Task: estimate the ML-GW (G0W0@HSE06) result for SnTeS (C2).
Answer: estimated band gap 2.07 eV

Task: estimate the ML-HSE result for BaCuMgF6 (P-31c).
Answer: estimated band gap 4.35 eV

Task: estimate the ML-HSE result for PbBaSe3 (Pnma).
Answer: estimated band gap 0.27 eV

Task: estimate the ML model of an optimally tuned hybrid with spin-orbit coupling result for Cs3Mg2O6Sb (C2/m).
Answer: estimated band gap 5.11 eV

Q: What does an ML model of an optimally tuned hybrid with spin-orbit coupling give for CuGeMoO6 (R-3)?
A: The estimated band gap is 3.34 eV.

Q: What does ML-HSEsol give for Ca5GaMo12Zn12 (P-31m)?
A: The estimated band gap is 0.00 eV.

Q: What does ML-HSE give for AuO8RbSe2 (C2/m)?
A: The estimated band gap is 3.12 eV.

Q: What does ML-HSE give for AsBa2O6Sc (Fm-3m)?
A: The estimated band gap is 4.71 eV.

Q: What does ML-HSE06+D3 give for GaNaSe4Zn2 (I-42m)?
A: The estimated band gap is 2.41 eV.

Task: estimate the ML-HSE result for MgNiO4Zr (P2/c).
Answer: estimated band gap 4.89 eV

Q: What does ML-HSE give for Ga2O5Si (P2_1/m)?
A: The estimated band gap is 5.28 eV.

Q: What does ML-DD-r2SCANH with spin-orbit coupling give for ordered KMgBiTe1.5Se1.5 (P2_1/m)?
A: The estimated band gap is 1.50 eV.

Task: estimate the ML-HSE result for C3H6N8Cs2O4 (P-1).
Answer: estimated band gap 4.48 eV

Task: estimate the ML-HSE result for AgNi(CN)4 (Cmcm).
Answer: estimated band gap 2.87 eV

Q: What does ML-HSE06 with spin-orbit coupling give for GaS6Y3 (R3)?
A: The estimated band gap is 2.47 eV.

Q: What does ML-HSE give for Ba5P9 (Fdd2)?
A: The estimated band gap is 0.06 eV.

Q: What does ML-HSE give for AuCuTe4Zn (I-4)?
A: The estimated band gap is 0.00 eV.

Q: What does ML-HSE give for CaMg4NiF12 (C2/c)?
A: The estimated band gap is 6.84 eV.

Task: estimate the ML-DD-RSH-CAM with spin-orbit coupling result for ZnAl3GeN5 (P2221).
Answer: estimated band gap 5.03 eV

Task: estimate the ML-HSE result for KS4SiY (P2_1).
Answer: estimated band gap 3.83 eV

Task: estimate the ML-HSE result for MgMo2O7 (C2).
Answer: estimated band gap 4.69 eV

Q: What does ML-evGW0 give for S2Br4 (P-1)?
A: The estimated band gap is 3.68 eV.

Q: What does ML-G0W0 with spin-orbit coupling give for ordered AgGaTe0.5S1.5 (C2)?
A: The estimated band gap is 1.96 eV.

Q: What does ML-HSE give for Ba3KNbO10Sn2 (I4mm)?
A: The estimated band gap is 3.53 eV.

Q: What does ML-HSE give for CoNdOP (P4/nmm) (remark: 4f levels left out)?
A: The estimated band gap is 0.00 eV.

Q: What does ML-HSE give for AgNb3O8 (P-3m1)?
A: The estimated band gap is 3.28 eV.

Q: What does ML-HSE give for RbInGa2Cl8 (P-3)?
A: The estimated band gap is 4.65 eV.

Q: What does ML-HSE06+D3 give for ordered In0.25Al0.75Sb (I-42m)?
A: The estimated band gap is 1.56 eV.

Task: estimate the ML-HSE result for La2InRhO6 (P21/c).
Answer: estimated band gap 3.12 eV

Task: estimate the ML-HSE result for Ba4Sr3SiH18 (P21/c).
Answer: estimated band gap 3.09 eV

Q: What does ML-HSE give for ScVRh2Sb2 (Pmn21)?
A: The estimated band gap is 0.98 eV.

Task: estimate the ML-HSE result for SrZnI4 (Pnma).
Answer: estimated band gap 4.03 eV